These calculated values have been blurred a little, so none is exact.

The approximate HSE06 number for the transition level below conduction band (+1/0) of the (N_O + N_O) complex in tetragonal ZrSiO4 (I4_1/amd) is 4.0 eV.
If approximate HSE06 is used for the (Re_W + Vac_Se) complex in 2H-WSe2, the resulting transition level above valence band (+1/0) is about -0.22 eV.
The approximate r²SCAN+rVV10 with HSE06 band edges hole barrier from the lower sheet into the upper for the 2D heterostructure BiITe/GaS (remark: this method failed a lab check: barrier for holes) is -0.74 eV.
For Hf on In's site next to N on O's site in bixbyite In2O3 (Ia-3), approximate r2SCAN gives the lowest energy found relative to the nearest pair (charge 0, 4.3 Å apart) as 0.3 eV.
For reference, the approximate r2SCAN migration barrier (in all three dimensions) for Vac_S-mediated Cl_S diffusion in zinc-blende ZnS (singly positive) is about 2.93 eV.
Modelling N migration by the vacancy mechanism in HfSiO4 (I41/amd, zircon-type, on O's site, paired with a vacancy of O, charge -1) (remark: At the highest saddle the closed shell isn't the lowest electronic state) with approximate r2SCAN, one finds that the top of the highest hop in which the guest moves is 4.01 eV.
In approximate r²SCAN with HSE06 band edges, the hole barrier associated with the La2Ni3–AlP(110) interface (remark: this method failed its lab check) is 1.82 eV.
With exchange and correlation described by approximate HSE06+SOC, the shift of the electron barrier for Al substituting for Ge in plane 3 (site 3, 3 Ge and 1 Si neighbors) at the a-Ti0.33(Si,Ge)0.67/Si0.5Ge0.5 interface, sample 4 is about 0.56 eV.
If you need the binding energy (positive if they attract) (between neutral defects) for Ge on Zr's site next to Si on Zr's site in monoclinic ZrO2 (P21/c), approximate HSE06 gives -0.2 eV.
The transition level above valence band (+1/-1) obtained with approximate PBE0 for Ge on Si's site next to P on Si's site in β-Si3N4 (P63/m) is about 5.04 eV.
Evaluating the binding energy (positive if they attract) (Fermi level at the valence band's top) for the (Vac_O + Vac_Si) complex in zircon-type ZrSiO4 (remark: v_O–v_Si(+2) can rearrange into a lower defect; the host may rearrange around v_O–v_Si(+2); v_O–v_Si can rearrange into a lower defect; v_Si(0) can rearrange into a lower defect; the host may rearrange around v_Si(0); v_Si can rearrange into a lower defect) with approximate HSE06 gives 3.4 eV.
The approximate r2SCAN prediction for the lowest energy found relative to the nearest pair (charge 0, 4.01 Å apart) of the (Al_Ge + As_Ge) complex in Ge is 0.5 eV.
Based on approximate r²SCAN (VASP, relaxed), the shift of the electron barrier for substitutional Ga on Si site 2 (2 Ge and 2 Si neighbors) in layer 2 of the a-Ni0.50(Si,Ge)0.50/Si0.5Ge0.5 interface (sample 1) is estimated at 0.33 eV.
Method: approximate PBE0; property: transition level above valence band (+2/+1); structure: the (Ge_Al + Ti_Al) complex in α-Al2O3; value: about 3.67 eV.
Going by approximate r2SCAN, the partition energy (inside Ge less inside Si) for Pb in place of Ge or Si at the interface of Ge on Si(001) (1.69×10¹⁴ per cm²) should be about -0.1 eV.
With the approximate HSE06 functional, the transition level below conduction band (+1/0) for the (Zr_Y + Vac_O) complex in cubic Y2O3 works out to about 0.52 eV.
